Estimated by a model fitted to DFT

1. diamond-cubic germanium, C_Ge–Sb_Ge: ML-HSE binding energy (positive if they attract) (C_Ge(0) + Sb_Ge(+1) + 2 e⁻ → C_Ge–Sb_Ge(-1)) 0.13 eV
2. monoclinic gallium sesquioxide, Fe_Ga–Mo_Ga: surrogate HSE binding energy (positive if they attract) (Fe_Ga(0) + Mo_Ga(0) → Fe_Ga–Mo_Ga(0)) 0.1 eV
3. α-aluminum(III) oxide (No. 167), Al-site Si next to a vanadium interstitial: ML-estimated HSE binding energy (positive if they attract) (Si_Al(+1) + vanadium_i(0) → Si_Al–vanadium_i(+1)) 0.68 eV
4. low quartz (silicon(IV) oxide), Be_Si–N_O: estimated HSE binding energy (positive if they attract) (Be_Si(+1) + N_O(+1) → Be_Si–N_O(+2)) 4.27 eV
5. monoclinic HfO2 (P21/c), interstitial H next to interstitial Li: surrogate HSE binding energy (positive if they attract) (Fermi level at mid-gap) -0.09 eV
6. wurtzite zinc monoxide, C_O–Zr_Zn: ML-HSE binding energy (positive if they attract) (C_O(-1) + Zr_Zn(+2) + e⁻ → C_O–Zr_Zn(0)) 1.48 eV
7. diamond (carbon), P_C–Sc_C: ML-predicted HSE binding energy (positive if they attract) (P_C(+1) + Sc_C(+1) → P_C–Sc_C(+2)) -0.35 eV
8. 4H-carborundum, Al_C–Sb_C: ML-estimated HSE binding energy (positive if they attract) (Al_C(0) + Sb_C(+1) → Al_C–Sb_C(+1)) 0.43 eV
9. w-aluminium nitride, Mn_Al–K_i: ML-HSE binding energy (positive if they attract) (Mn_Al(-1) + K_i(+1) + e⁻ → Mn_Al–K_i(-1)) 0.93 eV
10. tetragonal strontium titanium trioxide, Fe_Ti–H_i: ML-HSE binding energy (positive if they attract) (Fe_Ti(-1) + H_i(+1) → Fe_Ti–H_i(0)) 0.08 eV
11. ZB gallium monoarsenide, C_As–In_Ga: surrogate HSE binding energy (positive if they attract) (C_As(-1) + In_Ga(0) → C_As–In_Ga(-1)) 0.07 eV
12. diamond cubic elemental silicon, Bi_Si–Cu_i: ML-estimated HSE binding energy (positive if they attract) (between neutral defects) 0.31 eV
13. h-boron nitride (No. 194), C_B–Mg_B: ML-predicted HSE binding energy (positive if they attract) (C_B(0) + Mg_B(-1) → C_B–Mg_B(-1)) 0.66 eV
14. hafnium(IV) silicate (HfSiO4) (No. 141), La_Hf–H_i: ML-HSE binding energy (positive if they attract) (La_Hf(0) + H_i(+1) → La_Hf–H_i(+1)) 0.19 eV
15. zincblende Si0.5Ge0.5, La_Si–H_i, an ordered alloy: estimated HSE binding energy (positive if they attract) (La_Si(0) + H_i(+1) → La_Si–H_i(+1)) 0.72 eV
16. cubic Y2O3 (Ia-3), Ba on Y's site next to P on Y's site: ML-estimated HSE binding energy (positive if they attract) (Fermi level at the conduction band's bottom) -0.47 eV
17. wurtzite gallium mononitride, Si_Ga–Y_Ga: ML-predicted HSE binding energy (positive if they attract) (between neutral defects) 0.14 eV
18. ceria (ceric oxide), Mo_Ce–P_Ce: ML-estimated HSE binding energy (positive if they attract) (between neutral defects) 0.64 eV
19. ZB indium monophosphide, Ga_P–Sb_In: estimated HSE binding energy (positive if they attract) (Ga_P(-1) + Sb_In(+2) → Ga_P–Sb_In(+1)) 1.31 eV
20. ordered Hf0.5Zr0.5O2 (No. 7), Be_Zr–C_O, an ordered alloy: estimated HSE binding energy (positive if they attract) (between neutral defects) 6.24 eV
21. baddeleyite (zirconium(IV) oxide), Ba_Zr–S_O: ML-estimated HSE binding energy (positive if they attract) (Ba_Zr(-2) + S_O(0) → Ba_Zr–S_O(-2)) 0.57 eV
22. bixbyite diindium trioxide (No. 206), N_O–Cu_i: surrogate HSE binding energy (positive if they attract) (between neutral defects) 1.67 eV
23. hexagonal lanthanum sesquioxide (No. 164), As_O–Sr_La: ML-HSE binding energy (positive if they attract) (Fermi level at mid-gap) 0.2 eV
24. alpha-beryllium monoxide, Be-site La next to a vanadium interstitial: ML-HSE binding energy (positive if they attract) (between neutral defects) 2.82 eV
25. 2H-MoS2 (P63/mmc), Na on Mo's site next to Ti on Mo's site: ML-estimated HSE binding energy (positive if they attract) (Na_Mo(-1) + Ti_Mo(0) → Na_Mo–Ti_Mo(-1)) 0.87 eV
26. 2H-tungsten(IV) sulfide (No. 194), Cu_W–Re_W: ML-predicted HSE binding energy (positive if they attract) (Cu_W(-1) + Re_W(+1) → Cu_W–Re_W(0)) 0.67 eV
27. rhombohedral lanthanum aluminium oxide, Mg_Al–Zn_Al: surrogate HSE binding energy (positive if they attract) (between neutral defects) 0.52 eV